Neural-network predictions for materials that may not exist:

## silicon tantalum aluminum oxynitride glass (Ta/(Si+Ta+Al) = 0.33, Al/(Si+Ta+Al) = 0.1, N/(N+O) = 0.32)
ML-DFT-r2SCAN results
remark: a learned potential made the glass
energy of formation: -2.24 eV/atom

## MgS (F-43m), (110) surface, from the bulk band edges
ML-DFT-HSE06 results
ionisation energy: 7.21 eV

## BiGaO4 (P-1)
ML-DFT-r2SCAN results
εs: 17.5

## orthorhombic AgFeO₂ (silver ferrite) (Pna2₁, no. 33)
ML-DFT-HSE06 results
remark: without LO-TO splitting
highest Γ-point phonon frequency: 720 cm⁻¹

## triclinic ZnZrTa₂O₈ (P-1, no. 2), (10-2)-oriented surface
ML-DFT-r2SCAN results
surface energy γ: 1.06 J m-2

## Si₀.₆₃Ta₀.₃₇O₂.₁₈₅ glass
ML-DFT-HSE06 results
remark: a learned potential made the glass
estimated gap with tail states: 5.23 eV

## K3Nb2Al3Sb2O16 (P1)
ML-r2SCAN+rVV10 results
estimated E_gap: 3.72 eV

## K3AcSb2O6 (P-3m1), (0001) surface
ML-DFT-r2SCAN results
surface energy γ: 0.30 J m-2

## orthorhombic TlI (010)/cubic GaAs (111)B interface
ML-r2SCAN+rVV10 with HSE06 band edges results
valence band offset Ev(TlI) − Ev(GaAs): -1.21 eV

## Gd2NbO5 (P2/c)
ML-DFT-r2SCAN results
shear modulus G: 64 GPa

## K8PuCo2O11 (Cmce)
ML-r2SCAN+U results
hole effective mass: 19.2 m_0

## Ge₀.₀₇Te₀.₇₅S₀.₁₈ glass
ML-r2SCAN+rVV10 results
remark: a learned potential made the glass
mass per unit volume: 5.17 g cm⁻³